trirutile Ta2ZnO6, N atom occupying an O lattice site (N(O)) by ML-DFT-HSE06 (remark: further charges may be stable) -> transition level ε(+/0) measured from the VBM 0.86 eV
tetragonal ordered Mg0.25Zn0.75Se in I-42m, No. 121, Al atom occupying a Zn lattice site (Al(Zn)) by ML-r2SCAN with HSE06 band edges (remark: further charges may be stable) -> transition level ε(+/0) measured from the VBM 2.66 eV
tetragonal ordered Sr0.5Ca0.5Se in P4/nmm, No. 129, La atom occupying a Ca lattice site (La(Ca)) by ML-DFT-HSE06 (remark: further charges may be stable) -> transition level ε(+/0) measured from the VBM 2.97 eV
hexagonal BaS in P63/mmc, No. 194, S vacancy (V(S)) by ML-DFT-HSE06 (remark: further charges may be stable) -> transition level ε(+/0) measured from the VBM 2.84 eV
orthorhombic SnCaO3 in Pnma, No. 62, H interstitial defect (H(i)) by ML-DFT-HSE06 (remark: further charges may be stable) -> transition level ε(+/0) measured from the VBM 4.19 eV
monoclinic WZn8Te7O32 in C2, No. 5, Zn vacancy (V(Zn)) by ML-r2SCAN with HSE06 band edges (remark: further charges may be stable) -> transition level ε(+/0) measured from the VBM 1.20 eV
orthorhombic HfCaO3 in Pnma, No. 62, O self-interstitial (O(i)) by ML-DFT-HSE06 (remark: further charges may be stable) -> transition level ε(+/0) measured from the VBM 0.81 eV
Lu7As3Se6 in P-31m, O on As's site by ML-DFT-HSE06 (remark: further charges may be stable) -> transition level ε(+/0) measured from the VBM 1.01 eV
ZnAl2S4 in Fd-3m, Ag on Zn's site by ML-DFT-HSE06 (remark: further charges may be stable) -> transition level ε(+/0) measured from the VBM 0.27 eV
rhombohedral ScCs2AsS3 in R-3m, No. 166, Cs self-interstitial (Cs(i)) by ML-DFT-HSE06 (remark: further charges may be stable) -> transition level ε(+/0) measured from the VBM 1.42 eV
BiSbO4 in P-1, Sb on Bi's site by ML-DFT-HSE06 (remark: further charges may be stable) -> transition level ε(+/0) measured from the VBM 1.01 eV
rhombohedral Sc5ErLa10O24 in R-3, No. 148, Ca atom occupying a La lattice site (Ca(La)) by ML-r2SCAN with HSE06 band edges (remark: further charges may be stable; 4f levels left out) -> transition level ε(+/0) measured from the VBM 0.63 eV
triclinic W2Li2O7 in P-1, No. 2, Ga atom occupying a Li lattice site (Ga(Li)) by ML-r2SCAN with HSE06 band edges (remark: further charges may be stable) -> transition level ε(+/0) measured from the VBM 4.08 eV
orthorhombic ordered MgSn0.5Si0.5N2 in Pmn21, No. 31, N vacancy (V(N)) by ML-r2SCAN with HSE06 band edges (remark: further charges may be stable) -> transition level ε(+/0) measured from the VBM 2.80 eV
tetragonal SnGa2ZnAs4 in I-42m, No. 121, Ga-on-Zn antisite defect (Ga(Zn)) by ML-r2SCAN with HSE06 band edges (remark: further charges may be stable) -> transition level ε(+/0) measured from the VBM 0.98 eV
tetragonal La10Se19 in P42/n, No. 86, Br atom occupying a Se lattice site (Br(Se)) by ML-DFT-HSE06 (remark: further charges may be stable) -> transition level ε(+/0) measured from the VBM 1.02 eV